Surrogate-model predictions

With ML-predicted r2SCAN+rVV10, we obtain for P42/mmc PtS(100) on P-3m1 CaMg2N2(0001) a work of separation of 2.15 J/m².
With ML-predicted r2SCAN+rVV10, we obtain for the YbSi2 (11-21)/TaP (103) interface a work of separation of 1.93 J/m².
With ML-predicted r2SCAN+rVV10, we obtain for R-3m Ba2NF(10-14) on Fm-3m NaBr(100) a work of separation of 0.54 J/m².
With ML-predicted r2SCAN+rVV10, we obtain for the Zr5Te4 (110)/Hf (10-11) interface a work of separation of 2.01 J/m².
With ML-predicted r2SCAN+rVV10, we obtain for the YSi (010)/Dy (10-11) interface a work of separation of 1.73 J/m².
Calculations on Ba(110) on W2C(111) (ζ-Fe2N structure) with ML-predicted r2SCAN+rVV10 (remark: this method has passed no lab check, and failed one on pairs that react) yield a work of separation of 2.01 J/m².
With ML-predicted r2SCAN+rVV10, we obtain for La(111) on PtSi(011) (MnP structure) (remark: this method has passed no lab check, and failed one on pairs that react) a work of separation of 3.15 J/m².
With ML-predicted r2SCAN+rVV10, we obtain for the Zr2Ni (211)/Al (110) interface a work of separation of 3.51 J/m².